Approximate values: calculated results with some random noise added.

Approximate PBE0 predicts the binding energy (energy released on pairing) for (C_B-H_i)⁰ from C_B⁺ + H_i⁻ for a defect pair of a substitutional C impurity at the B site and a H interstitial in c-BN to be 3.30 eV.
Within the approximate HSE approximation, the binding energy (energy released on pairing) for E_F at the VBM for a defect pair of a substitutional As impurity at the Si site and a substitutional Ti impurity at the Si site in 4H-SiC (P63mc) takes the value 0.16 eV.
For a system consisting of LaOI on WTeS (remark: this method failed a lab check: barrier for holes), the approximate r2SCAN+rVV10 with HSE06 band edges ΔE_v (WTeS relative to LaOI) is about 0.74 eV.
Checked the approximate HSE binding energy (energy released on pairing) for neutral defects for a defect pair of a substitutional Na impurity at the Sr site and a missing O atom in tetragonal SrTiO3 (remark: sensitive to the host's soft mode; the perfect host can distort, which the reference lacks) and got 3.00 eV.
Within approximate r2SCAN+rVV10, the work of separation for Fm-3m Co2MnSi (110) on Fm-3m iridium (110) comes to 5.2 J m-2.
What does approximate HSE give for the binding energy (energy released on pairing) for neutral defects of interstitial H next to interstitial H in 2H-MoS2 (P63/mmc)? 2.1 eV.
Checked the approximate r²SCAN migration barrier in all three dimensions for diffusion of the Al_Mg-V_Mg complex in MgO (Fm-3m, rock-salt, charge state -1) and got 2.16 eV.
Entry for a defect pair of substitutional In and substitutional S in c-Si: approximate r²SCAN minimum energy found with respect to the nearest pair for charge +1 and defect–defect distance 3.85 Å = 1.18 eV.
Going by approximate r2SCAN+rVV10 with HSE06 band edges, the ΔE_c (AlInAs2 relative to CuGaSe2) for the P-4m2 AlInAs2 (100) [zincblende (110)]/I-42d copper gallium diselenide (101) heterojunction should be -0.62 eV.
With the approximate HSE functional, the binding energy (energy released on pairing) for neutral defects for a defect pair of a substitutional Mg impurity at the Si site and a substitutional N impurity at the O site in α-quartz SiO2 (P3221) (remark: Mg_Si–N_O can rearrange into a lower defect; the host may rearrange around Mg_Si(0)) works out to about 2.7 eV.
Approximate r²SCAN (+/0) CTL above the VBM for a defect pair of a substitutional Li impurity at the Ga site and a missing O atom in monoclinic Ga2O3: 0.00 eV.
In approximate HSE, the metastable (0/−) CTL below the CBM associated with Sr on La's site next to a vacancy of La in hexagonal La2O3 (P-3m1) (remark: the host may rearrange around Sr_La–v_La(0)) is about 4.0 eV.
We consider a Fm-3m copper (110)/P3121 tellurium (10-10) Schottky contact (remark: this method failed a lab check: a barrier's change between two metals on one substrate), for which the approximate r2SCAN+rVV10 with HSE06 band edges p-type Schottky barrier is about 0.3 eV.
